{"compound": "CoAl(110) on GeO2(0001) (quartz structure)", "method": "ML-r2SCAN+rVV10", "remark": "this method failed a lab check", "work of separation [J/m²]": 0.43}
{"compound": "TiN(001) on WO3(001) (monoclinic tungsten trioxide structure)", "method": "ML-r2SCAN+rVV10", "remark": "this method failed a lab check", "work of separation [J/m²]": 1.32}
{"compound": "In (101)/zircon-structured YVO4 (100)", "method": "ML-r2SCAN+rVV10", "remark": "this method failed a lab check", "work of separation [J/m²]": 0.47}
{"compound": "Li (110)/aluminium diboride-structured ScB2 (10−11)", "method": "ML-r2SCAN+rVV10", "remark": "this method failed a lab check", "work of separation [J/m²]": 1.86}
{"compound": "Ir (111)/M′-fergusonite-structured YTaO4 (−111)", "method": "ML-r2SCAN+rVV10", "remark": "this method failed a lab check", "work of separation [J/m²]": 1.18}
{"compound": "Pd (111)/CrB-structured VB (101)", "method": "ML-r2SCAN+rVV10", "remark": "this method failed a lab check", "work of separation [J/m²]": 4.32}
{"compound": "TiAl (101)/Ga2O3 (100) (β-gallia type)", "method": "ML-r2SCAN+rVV10", "remark": "this method failed a lab check", "work of separation [J/m²]": 1.30}
{"compound": "Cd(0001) on LaB6(111) (calcium hexaboride structure)", "method": "ML-r2SCAN+rVV10", "remark": "this method failed a lab check", "work of separation [J/m²]": 0.88}
{"compound": "Pt3Sn (111)/rock salt-structured TaC (001)", "method": "ML-r2SCAN+rVV10", "remark": "this method failed a lab check", "work of separation [J/m²]": 2.55}
{"compound": "Mg (0001)/CuAl2-structured Ta2Si (112)", "method": "ML-r2SCAN+rVV10", "remark": "this method failed a lab check", "work of separation [J/m²]": 2.34}
{"compound": "Au (111)/Al-terminated 211 MAX-structured Ti2AlC (0001)", "method": "ML-r2SCAN+rVV10", "remark": "this method failed a lab check", "work of separation [J/m²]": 2.97}
{"compound": "Ru (0001)/FeB-structured HfSi (111)", "method": "ML-r2SCAN+rVV10", "remark": "this method failed a lab check", "work of separation [J/m²]": 4.48}
{"compound": "Y (0001)/K2NiF4-structured Sr2TiO4 (001)", "method": "ML-r2SCAN+rVV10", "remark": "this method failed a lab check", "work of separation [J/m²]": 1.59}
{"compound": "Co (0001)/Si-terminated W5Si3-structured Mo5Si3 (110)", "method": "ML-r2SCAN+rVV10", "remark": "this method failed a lab check", "work of separation [J/m²]": 3.77}
{"compound": "Cu (001)/Ru-terminated caesium chloride-structured RuSi (111)", "method": "ML-r2SCAN+rVV10", "remark": "this method failed a lab check", "work of separation [J/m²]": 3.16}
{"compound": "Ta(110) on NbN(110) (rock salt structure)", "method": "ML-r2SCAN+rVV10", "remark": "this method failed a lab check", "work of separation [J/m²]": 4.43}
{"compound": "Cr (110)/molybdenum disilicide-structured WSi2 (101)", "method": "ML-r2SCAN+rVV10", "remark": "this method failed a lab check", "work of separation [J/m²]": 4.17}
{"compound": "Re (0001)/Zr-terminated orthorhombic perovskite-structured SrZrO3 (101)", "method": "ML-r2SCAN+rVV10", "remark": "this method failed a lab check", "work of separation [J/m²]": 1.59}
{"compound": "La(111) on TiC(110) (rock salt structure)", "method": "ML-r2SCAN+rVV10", "remark": "this method failed a lab check", "work of separation [J/m²]": 3.77}
{"compound": "CuZn (110)/δ-MoN-structured MoN (0001)", "method": "ML-r2SCAN+rVV10", "remark": "this method failed a lab check", "work of separation [J/m²]": 2.46}
{"compound": "Zn (0001)/Ga2O3 (0001) (corundum type)", "method": "ML-r2SCAN+rVV10", "remark": "this method failed a lab check", "work of separation [J/m²]": 0.90}
{"compound": "Au(001) on Al-ended AlB2(10−14) (aluminium diboride structure)", "method": "ML-r2SCAN+rVV10", "remark": "this method failed a lab check", "work of separation [J/m²]": 2.65}
{"compound": "Pt (001)/tugarinovite-structured MoO2 (100)", "method": "ML-r2SCAN+rVV10", "remark": "this method failed a lab check", "work of separation [J/m²]": 1.90}
{"compound": "CuAu (101)/fluorite-structured BaF2 (111)", "method": "ML-r2SCAN+rVV10", "remark": "this method failed a lab check", "work of separation [J/m²]": 0.48}